Learned estimates of DFT results.

TmAuSn (F-43m), neutral Au vacancy, Au-rich / ML-r2SCAN meta-GGA / E_form: 1.96 eV
MgSiAs2 (I-42d), neutral As vacancy, As-rich / ML-r2SCAN meta-GGA / E_form: 3.15 eV
orthorhombic LaPtZn2Si (Imm2, #44), neutral vacant Pt site, Pt-rich chemical potentials / ML-r2SCAN meta-GGA / E_form: 2.55 eV
tetragonal Ba2Li2NiO2Se2 (I4/mmm, #139), neutral vacant Se site, Se-rich chemical potentials / ML-r2SCAN meta-GGA / E_form: 3.56 eV
cubic In2TaW3O12 (Pn-3m, #224), neutral vacant O site, O-rich chemical potentials / ML-r²SCAN+rVV10 / E_form: 5.03 eV
tetragonal YCo2Ge2 (I4/mmm, #139), neutral vacant Co site, Co-rich chemical potentials / ML-r2SCAN meta-GGA / E_form: 0.78 eV
tetragonal TaAlO4 (I41/amd, #141), neutral vacant Ta site, Ta-rich chemical potentials / ML-r2SCAN meta-GGA / E_form: 16.49 eV
cubic ScAs (Fm-3m, #225), neutral vacant As site, As-rich chemical potentials / ML-r2SCAN meta-GGA / E_form: 3.47 eV
trigonal Gd8AgGa7O24 (P-31c, #163), neutral vacant O site, O-rich chemical potentials / ML-HSE06 hybrid DFT / E_form: 1.34 eV
NaCu4In (F-43m), neutral In vacancy, In-rich / ML-r2SCAN meta-GGA / E_form: 1.64 eV
orthorhombic Sr2Y2Se5 (Cmcm, #63), neutral vacant Sr site, Sr-rich chemical potentials / ML-r2SCAN meta-GGA / E_form: 6.51 eV
FeRh4Ni8 (C2/m), neutral Ni vacancy, Ni-rich / ML-r2SCAN meta-GGA / E_form: 1.50 eV
AgRuO4 (I-4), neutral Ag vacancy, Ag-rich / ML-r2SCAN meta-GGA / E_form: 1.26 eV
orthorhombic PSb2O5 (Pnma, #62), neutral vacant O site, O-rich chemical potentials / ML-r²SCAN+U / E_form: 3.48 eV
hexagonal FeSi2 (P6222, #180), neutral vacant Fe site, Fe-rich chemical potentials / ML-r2SCAN meta-GGA / E_form: 2.65 eV
tetragonal Tl4CdHgGe2S8 (I-42m, #121), neutral vacant S site, S-rich chemical potentials / ML-r²SCAN+rVV10 / E_form: 1.46 eV
tetragonal LiCrTiO4 (P4122, #91), neutral vacant O site, O-rich chemical potentials / ML-r²SCAN+U / E_form: 5.64 eV
monoclinic Ba2TiMoO6 (P21/c, #14), neutral vacant Ba site, Ba-rich chemical potentials / ML-r²SCAN+U / E_form: 5.54 eV
ZrGaGe (Fddd), neutral Zr vacancy, Zr-rich / ML-r2SCAN meta-GGA / E_form: 3.50 eV
triclinic GdGe39SbTe8Se31 (P-1, #2), neutral vacant Te site, Te-rich chemical potentials / ML-r2SCAN meta-GGA / E_form: 1.64 eV
hexagonal La8Pd4O21 (P63cm, #185), neutral vacant Pd site, Pd-rich chemical potentials / ML-r2SCAN meta-GGA / E_form: 4.55 eV
hexagonal Fe3Ca (P63/mmc, #194), neutral vacant Ca site, Ca-rich chemical potentials / ML-r2SCAN meta-GGA / E_form: 2.28 eV
hexagonal Zr3Ti7PtN9 (P63/mmc, #194), neutral vacant N site, N-rich chemical potentials / ML-r2SCAN meta-GGA / E_form: 1.93 eV
monoclinic CdMgP2O7 (P21/c, #14), neutral vacant Cd site, Cd-rich chemical potentials / ML-r2SCAN meta-GGA / E_form: 7.23 eV
hexagonal InRhSn (P-62m, #189), neutral vacant In site, In-rich chemical potentials / ML-r2SCAN meta-GGA / E_form: 1.33 eV
monoclinic Y2TiP2O (C2/m, #12), neutral vacant Ti site, Ti-rich chemical potentials / ML-r2SCAN meta-GGA / E_form: 2.36 eV
rhombohedral Na3Cu2O6 (R-3c, #167), neutral vacant Na site, Na-rich chemical potentials / ML-r²SCAN+U / E_form: 3.92 eV
tetragonal InSbS4 (I-4, #82), neutral vacant In site, In-rich chemical potentials / ML-r²SCAN+rVV10 / E_form: 3.56 eV
Ba2SnTe3 (P-3m1), neutral Te vacancy, Te-rich / ML-r2SCAN meta-GGA / E_form: 3.18 eV
triclinic C22H20N2O8 (P-1, #2), neutral vacant C site, C-rich chemical potentials / ML-r2SCAN meta-GGA / E_form: 0.39 eV
monoclinic Sm4TaN5 (C2/m, #12), neutral vacant Sm site, Sm-rich chemical potentials / ML-r2SCAN meta-GGA / E_form: 2.84 eV
BaB4O7 (Pmn21), neutral B vacancy, B-rich / ML-r2SCAN meta-GGA / E_form: 9.80 eV